Estimated by a model fitted to DFT

| formula | functional | remark | ideal work of separation [J m-2] |
|---|---|---|---|
| Ta(110) deposited on LiF(110) (rock salt type) | ML-predicted r2SCAN+rVV10 | this method failed a lab check: a work of adhesion's change between two substrates | 0.76 |
| Ta(110) deposited on WB(112) (α-MoB type) | ML-predicted r2SCAN+rVV10 | this method has passed no lab check, and failed one on pairs that react | 5.23 |